| Compound | Symmetry | Functional | Average interband contribution to Im(ε) in the 800–2500 nm range |
|---|---|---|---|
| InSnY$_{2}$ | P4/mmm, #123 | ML-r2SCAN | 26.0 |
| CuHfPt$_{2}$ | Cmcm, #63 | ML-r2SCAN | 20.0 |
| Ho3Al2In3Sn4Rh2 | C2/m | ML-r2SCAN | 36.7 |
| Mg$_{5}$NiRh$_{2}$ | I4/mmm, #139 | ML-r2SCAN | 38.0 |
| Ga$_{5}$IrMg | P4/mmm, #123 | ML-r2SCAN | 43.7 |
| Cu$_{2}$Ir$_{5}$Zn$_{2}$ | C2/m, #12 | ML-r2SCAN | 60.7 |
| B$_{6}$Hf$_{5}$Mg | Immm, #71 | ML-r2SCAN | 22.3 |
| Al$_{18}$GePd$_{3}$ScTi$_{6}$ | R-3m, #166 | ML-r2SCAN | 40.1 |
| Ta6PdSe2 | P-62m | ML-r2SCAN | 46.9 |
| Co2CrGe | P4/mmm | ML-r2SCAN | 24.9 |
| OSr$_{3}$ | P6$_{3}$/mcm, #193 | ML-r²SCAN+rVV10 | 14.3 |
| Y5Ag2Si2 | Cmce | ML-r2SCAN | 32.7 |
| TeAs2Pt4Se | P21212 | ML-r2SCAN | 28.7 |
| NiPrPt$_{3}$ | I4mm, #107 | ML-r2SCAN | 44.6 |
| Al12Cu6In | Im-3 | ML-r2SCAN | 72.6 |
| Pd4Pt7Rh4Au | Pmmm | ML-r2SCAN | 71.2 |
| Ce$_{2}$Ge$_{3}$Zn$_{6}$ | P-62m, #189 | ML-r2SCAN | 24.2 |
| Ba8In8CuMo3 | R3m | ML-r2SCAN | 28.7 |
| AgIr$_{2}$Ni$_{2}$Pt$_{3}$ | P-6m2, #187 | ML-r2SCAN | 72.4 |
| Au$_{2}$PdY$_{8}$ | C2/m, #12 | ML-r2SCAN | 34.5 |
| Bi$_{3}$In$_{9}$Mg$_{4}$Pd$_{12}$ | Pm, #6 | ML-r2SCAN | 46.7 |
| CePu4Co3 | P4/mbm, #127 | ML-r2SCAN | 58.4 |
| LuSe$_{8}$Zr$_{4}$ | F-43m, #216 | ML-r2SCAN | 4.4 |
| Cd3Hg9Te4S8 | P1 | ML-r2SCAN | 2.6 |
| HfTi4Pd | P4/mmm | ML-r2SCAN | 47.0 |
| Cu$_{2}$Er$_{3}$In$_{2}$Pd$_{2}$Sn$_{2}$ | P4/nmm, #129 | ML-r2SCAN | 28.9 |
| Y$_{4}$Zn | P-42$_{1}$c, #114 | ML-r2SCAN | 37.5 |
| Ca2Pt8Si | Amm2 | ML-r2SCAN | 47.2 |
| N$_{2}$NiTi$_{4}$ | Cmcm, #63 | ML-r2SCAN | 35.8 |
| NbNi$_{5}$Ta$_{6}$ | Immm, #71 | ML-r2SCAN | 57.3 |
| Al2Re3Tc9Pt5Au5 | R-3m | ML-r2SCAN | 54.7 |
| Ca3Zr4V2Pt2Rh | Pmmn | ML-r2SCAN | 30.1 |